Surrogate-model predictions

{"formula": "Fd-3m YIr2(111) on P63/mmc C(0001)", "xc": "ML-r²SCAN+rVV10", "work of separation (WoS) [J/m²]": 1.2}
{"formula": "I4/mcm KN3(001) on P-43m Cu3TaTe4(100)", "xc": "ML-r²SCAN+rVV10", "work of separation (WoS) [J/m²]": 0.4}
{"formula": "Pnma Cr3C2(100) on P63/mmc MoS2(0001)", "xc": "ML-r²SCAN+rVV10", "remark": "this method failed a lab check: work of separation", "work of separation (WoS) [J/m²]": 1.7}
{"formula": "BaAg2 (011) (Imma) grown on Ti2AlN (0001) (P63/mmc)", "xc": "ML-r²SCAN+rVV10", "work of separation (WoS) [J/m²]": 2.2}
{"formula": "Pt3Te4 (0001) (R-3m) grown on RbLuS2 (0001) (R-3m)", "xc": "ML-r²SCAN+rVV10", "remark": "this method failed a lab check: work of separation", "work of separation (WoS) [J/m²]": 0.3}
{"formula": "CdP2 (100) (Pna21) grown on Ta3I7 (001) (Cmce)", "xc": "ML-r²SCAN+rVV10", "work of separation (WoS) [J/m²]": 0.3}
{"formula": "Pd7Se2 (001) (P21/c) grown on LaZn (100) (Pm-3m)", "xc": "ML-r²SCAN+rVV10", "work of separation (WoS) [J/m²]": 3.7}
{"formula": "NbN (100) (Fm-3m) grown on Sr (0001) (P63/mmc)", "xc": "ML-r²SCAN+rVV10", "work of separation (WoS) [J/m²]": 1.2}
{"formula": "I-42d CuInS2(110) on Pnma GdAlO3(001)", "xc": "ML-r²SCAN+rVV10", "work of separation (WoS) [J/m²]": 1.4}
{"formula": "Ta4AlC3 (0001) (P63/mmc) grown on FeB (110) (Pnma)", "xc": "ML-r²SCAN+rVV10", "work of separation (WoS) [J/m²]": 4.2}
{"formula": "Au (100) (Fm-3m) grown on Co2MnGe (100) (Fm-3m)", "xc": "ML-r²SCAN+rVV10", "work of separation (WoS) [J/m²]": 3.7}
{"formula": "WB2 (0001) (P63/mmc) grown on SrMg2Sb2 (0001) (P-3m1)", "xc": "ML-r²SCAN+rVV10", "remark": "this method failed a lab check: work of separation", "work of separation (WoS) [J/m²]": 2.2}
{"formula": "C (0001) (P63/mmc) grown on AlF3 (10-11) (R-3c)", "xc": "ML-r²SCAN+rVV10", "remark": "this method failed a lab check: work of separation", "work of separation (WoS) [J/m²]": 0.2}
{"formula": "In (101) (I4/mmm) grown on V3Sn (100) (Pm-3n)", "xc": "ML-r²SCAN+rVV10", "work of separation (WoS) [J/m²]": 2.2}
{"formula": "Pmmn Cu3Ge(001) on Pm-3m LaPd3(100)", "xc": "ML-r²SCAN+rVV10", "work of separation (WoS) [J/m²]": 2.9}
{"formula": "Pm-3m BaMoO3(111) on P63/mmc Tc(10-11)", "xc": "ML-r²SCAN+rVV10", "work of separation (WoS) [J/m²]": 3.9}
{"formula": "ScS (100) (Fm-3m) grown on Y2C (0001) (R-3m)", "xc": "ML-r²SCAN+rVV10", "work of separation (WoS) [J/m²]": 1.4}
{"formula": "Nb4N5 (100) (I4/m) grown on Zr2Si (101) (I4/mcm)", "xc": "ML-r²SCAN+rVV10", "work of separation (WoS) [J/m²]": 3.2}
{"formula": "F-43m NbFeSb(110) on F-43m GaSb(110)", "xc": "ML-r²SCAN+rVV10", "work of separation (WoS) [J/m²]": 2.4}
{"formula": "Cu3Au (111) in contact with V-terminated 211 MAX-structured V2AlC (0001)", "xc": "ML-r²SCAN+rVV10", "remark": "this method has passed no lab check, and failed one on pairs that react", "interfacial cleavage energy [J/m²]": 4.1}
{"formula": "MoP (0001) (P-6m2) grown on Pd3S (001) (Cmcm)", "xc": "ML-r²SCAN+rVV10", "work of separation (WoS) [J/m²]": 3.7}
{"formula": "Sr (001) in contact with rhombohedral MoB2-structured MoB2 (10−14)", "xc": "ML-r²SCAN+rVV10", "remark": "this method has passed no lab check, and failed one on pairs that react", "interfacial cleavage energy [J/m²]": 2.2}
{"formula": "Fm-3m ThSe(100) on R-3m HgIn(01-12)", "xc": "ML-r²SCAN+rVV10", "work of separation (WoS) [J/m²]": 1.5}
{"formula": "PbI2 (0001) (P63mc) grown on AlN (10-10) (P63mc)", "xc": "ML-r²SCAN+rVV10", "work of separation (WoS) [J/m²]": 0.4}